ML estimates for possibly hypothetical materials (not simulated directly).

When Nb4SiC2 (space group Cmcm) is calculated with ML-r2SCAN meta-GGA, the formation energy is -0.63 eV per atom.
When Ta<sub>3</sub>Rh<sub>2</sub>Pt<sub>3</sub> (space group Immm, No. 71) is calculated with ML-r2SCAN meta-GGA, the plasma frequency is 4.38 eV.
We ran ML-HSE06 hybrid DFT on the (110) surface plane of NaZn(SO<sub>4</sub>)F (space group C2/c, No. 15) (from the bulk band edges) and found that its E<sub>vac</sub> − E<sub>VBM</sub> is 9.09 eV.
We ran ML-r2SCAN meta-GGA on the (010) surface plane of CsYHgSe<sub>3</sub> (space group Cmcm, No. 63) and found that its E<sub>vac</sub> − E<sub>VBM</sub> is 3.03 eV.
When bixbyite lutetium oxide (100) with a hexagonal molybdenum disulfide (0001) overlayer is calculated with ML-r2SCAN+rVV10 (remark: this method failed a lab check), the work of interfacial separation is 0.57 J/m2.
We ran ML-r2SCAN meta-GGA on the (021) surface plane of RhCuGa<sub>2</sub> (space group Cmcm, No. 63) and found that its E<sub>vac</sub> − E<sub>F</sub> is 4.51 eV.
We ran ML-r2SCAN meta-GGA on amorphous In–Ge–Se (9 at.% In, 37 at.% Ge and 54 at.% Se) (remark: a learned potential made the glass) and found that its static dielectric constant is 20.3.
We ran ML-r2SCAN+rVV10 with HSE06 band edges on a Br-on-O antisite (BrO) in Na<sub>3</sub>OBr (space group Pm-3m, No. 221) (remark: further charges may be stable) and found that its charge-state transition level (0/+) referenced to the VBM is 3.31 eV.
We ran ML-r2SCAN+rVV10 on W6B2Se6S9 (space group I4/m) and found that its G is 34.2 GPa.
We ran ML-r2SCAN meta-GGA on CsSr<sub>9</sub>Ca<sub>3</sub>PRh<sub>6</sub>N<sub>20</sub> (space group P1, No. 1) and found that its formation energy is -0.63 eV per atom.
When Ca<sub>2</sub>Y<sub>2</sub>S<sub>5</sub> (space group P2<sub>1</sub>/c, No. 14) is calculated with ML-r2SCAN+rVV10, the electron effective mass m* is 0.66 m_e.
When an amorphous SiO<sub>2</sub>–HfO<sub>2</sub> dielectric stack incorporating a layer of Sc–Ge–O with cation fractions of 75% Sc and 25% Ge is calculated with ML-r2SCAN meta-GGA (remark: a learned potential made the glass; this method failed a lab check; the HfO2 is largely crystalline), the V<sub>th</sub> shift is -0.119 V.